Machine-learning estimates, not calculations

m-hafnium oxide, Lu–Te defect pair (Lu_Hf–Te_O) by ML-estimated HSE06 (remark: shallow levels aren't counted) -> trap level Et − Ev (7+/5+) 0.55 eV